Surrogate-model predictions

Pm-3m Pd3Sn(111) with a Pm-3n V3Si(111) overlayer by ML-r2SCAN+rVV10 -> W_sep 3.45 J/m^2
Cmc21 Cs2Se3(110) with a Pnma BaH2(001) overlayer by ML-r2SCAN+rVV10 -> W_sep 0.47 J/m^2
I-42d AgGaS2(101) with a F-43m CuI(100) overlayer by ML-r2SCAN+rVV10 -> W_sep 0.48 J/m^2
Fm-3m Au(110) with a Cmcm Fe3Al2Si4(021) overlayer by ML-r2SCAN+rVV10 -> W_sep 2.84 J/m^2
P-3m1 SrMg2As2(0001) with a Fd-3m Si(100) overlayer by ML-r2SCAN+rVV10 -> W_sep 1.06 J/m^2
P63mc GaN(11-20) with a Cmcm InI(010) overlayer by ML-r2SCAN+rVV10 -> W_sep 0.63 J/m^2
Pnma Ca2Si(001) with a Cmc21 K2S3(100) overlayer by ML-r2SCAN+rVV10 -> W_sep 1.62 J/m^2
P63/mmc MoTe2(0001) with a P6/mmm VB2(10-12) overlayer by ML-r2SCAN+rVV10 (remark: this method failed a lab check: work of separation) -> W_sep 1.14 J/m^2
P63/mmc CuScO2(11-22) with a P4/nmm ZrS(001) overlayer by ML-r2SCAN+rVV10 (remark: this method failed a lab check: work of separation) -> W_sep 0.97 J/m^2
Cmcm ZrSi(111) with an I4/mcm CuAl2(110) overlayer by ML-r2SCAN+rVV10 -> W_sep 2.22 J/m^2
Fm-3m Co(100) with an I4/mmm TiGa3(001) overlayer by ML-r2SCAN+rVV10 -> W_sep 3.95 J/m^2
P21/m Zn3Mo2O9(001) on P-3m1 CaMg2As2(0001) by ML-r2SCAN+rVV10 -> W_sep 1.13 J/m^2
Os(0001) on Mo-terminated A15-structured Mo3Si(110) by ML-r2SCAN+rVV10 (remark: this method has passed no lab check, and failed one on pairs that react) -> W_sep 5.29 J/m^2
C2/m TiO(20-1) with a Cmce Ga(100) overlayer by ML-r2SCAN+rVV10 -> W_sep 1.95 J/m^2
AgMg(110) on CuAl2-structured Ta2Si(101) by ML-r2SCAN+rVV10 (remark: this method has passed no lab check, and failed one on pairs that react) -> W_sep 2.35 J/m^2
P63/mmc Zr(0001) with a Pa-3 PdAs2(111) overlayer by ML-r2SCAN+rVV10 -> W_sep 3.72 J/m^2
Cr(110) on rock salt-structured HfC(001) by ML-r2SCAN+rVV10 (remark: this method has passed no lab check, and failed one on pairs that react) -> W_sep 3.19 J/m^2
Na(110) on Mg-terminated aluminium diboride-structured MgB2(0001) by ML-r2SCAN+rVV10 (remark: this method has passed no lab check, and failed one on pairs that react) -> W_sep 0.8 J/m^2
Pm-3m Pd3Sn(110) with a Pnma ZrPtGe(001) overlayer by ML-r2SCAN+rVV10 -> W_sep 3.3 J/m^2
P63/mcm Hf5Si3(0001) on Fm-3m CoSi2(111) by ML-r2SCAN+rVV10 -> W_sep 3.81 J/m^2
Im-3m Fe(100) with a Pm-3m RuAl(100) overlayer by ML-r2SCAN+rVV10 -> W_sep 6.26 J/m^2
P6322 Ni3N(10-11) on P-3m1 Ag2F(10-10) by ML-r2SCAN+rVV10 -> W_sep 2.6 J/m^2
Pbcn Rh2O3(100) with a R-3c Ga2O3(01-12) overlayer by ML-r2SCAN+rVV10 -> W_sep 3.42 J/m^2
I-42m Cu2CdGeTe4(001) with a Fm-3m Ni(111) overlayer by ML-r2SCAN+rVV10 (remark: this method failed a lab check: work of separation) -> W_sep 1.93 J/m^2